(100) orthorhombic CoFeLu2N4 surface (space group Pmm2)
functional: ML-RPBE
RPBE ΔE_ads(*C): 2.8 eV

rhombohedral CFe4N12Sc9Ta6 (space group R-3m)
functional: ML-r2SCAN, quasi-harmonic to first order
average linear CTE at 300 K (r2SCAN): 6 ppm/°C

monoclinic BiGaS3 (space group P2_1/m)
functional: ML-r2SCAN+rVV10, quasi-harmonic to first order
average linear CTE at 300 K (r2SCAN): 11 ppm/°C

a-Sn–W–In–O (20.6 at.% Sn, 6.1 at.% W, 5.5 at.% In and 67.8 at.% O)
functional: ML-r2SCAN+rVV10
remark: a learned potential made the glass
Young's modulus of elasticity: 105 GPa

a-Al2O3 with a largely disordered ScSr metal gate
functional: ML-r2SCAN
remark: a learned potential made the glass; this method failed a lab check
effective work function of the metal on the dielectric: 3.1 eV

tetragonal La2Pt2Zn (space group P4/mbm)
functional: ML-r2SCAN
incompressibility: 87 GPa

trigonal Br6CaCeK (space group P-31c)
functional: ML-r2SCAN+U
valence-band hole effective mass: 41 m0

tetragonal Au2Ga2La (space group I4/mmm)
functional: ML-r2SCAN
shear modulus G: 30 GPa